Estimated by a model fitted to DFT

Crystal & Functional & Remark & Ideal work of separation [J/m²] \\
\hline
rhombohedral CdCl₂ (0001) grown on cubic Li₂O (111) & surrogate r2SCAN+rVV10 & - & 0.22 \\
orthorhombic Cr₃C₂ (001) grown on orthorhombic Ca₃Ti₂O₇ (100) & surrogate r2SCAN+rVV10 & this method failed a lab check: work of separation & 1.59 \\
P4/mmm TiAl(001) on Fm-3m KF(100) & surrogate r2SCAN+rVV10 & this method failed a lab check: work of separation & 0.42 \\
cubic GaP (100) grown on cubic La₂Sn₂O₇ (100) & surrogate r2SCAN+rVV10 & - & 3.09 \\